Machine-learning estimates, not calculations

## Ccce AuSn4(110) on Pnnm Ti2Se(110)
ML-r2SCAN+rVV10 results
work of separation: 2.37 J m⁻²

## film of Mo3Al2C(110) on CoGa(110)
ML-r2SCAN+rVV10 results
work of separation: 3.48 J m⁻²

## Im-3m Ta(100) on P63/mmc V2AlC(0001)
ML-r2SCAN+rVV10 results
work of separation: 4.47 J m⁻²

## P6/mmm TaB2(0001) on R-3 CaSnF6(01-12)
ML-r2SCAN+rVV10 results
remark: this method failed a lab check: work of separation
work of separation: 2.37 J m⁻²

## film of CoGa(110) on VFeSb(110)
ML-r2SCAN+rVV10 results
remark: this method failed a lab check: work of separation
work of separation: 3.8 J m⁻²

## film of NdMg2(110) on Na3OCl(110)
ML-r2SCAN+rVV10 results
remark: this method failed a lab check: work of separation
work of separation: 1.3 J m⁻²

## interface between Zr(0001) and In2O3(11−20) (corundum structure)
ML-r2SCAN+rVV10 results
remark: this method failed a lab check: a work of adhesion's change between two substrates
work of separation: 5.1 J m⁻²

## film of V(100) on FeAl3Si2(100)
ML-r2SCAN+rVV10 results
work of separation: 4.07 J m⁻²

## Fm-3m ScSe(100) on Pm-3n Mo3Ge(100)
ML-r2SCAN+rVV10 results
work of separation: 2.05 J m⁻²

## film of SrSn(001) on ZrSe2(0001)
ML-r2SCAN+rVV10 results
remark: this method failed a lab check: work of separation
work of separation: 0.71 J m⁻²

## film of CoSi(111) on ZnO(10-10)
ML-r2SCAN+rVV10 results
remark: this method failed a lab check: work of separation
work of separation: 2.14 J m⁻²

## Pt3Sn(111) on CaO(001) (rock salt structure)
ML-r2SCAN+rVV10 results
remark: this method failed a lab check: a work of adhesion's change between two substrates
work of separation: 0.96 J m⁻²

## film of TaC(100) on fcc Co(111)
ML-r2SCAN+rVV10 results
work of separation: 3.06 J m⁻²

## film of YbHg(111) on Ti8C5(01-12)
ML-r2SCAN+rVV10 results
work of separation: 2.02 J m⁻²

## film of Os(0001) on Ni3Ge(100)
ML-r2SCAN+rVV10 results
work of separation: 5.65 J m⁻²

## P6/mmm NbB2(0001) on P63/mmc SrCuAs(0001)
ML-r2SCAN+rVV10 results
remark: this method failed a lab check: work of separation
work of separation: 1.4 J m⁻²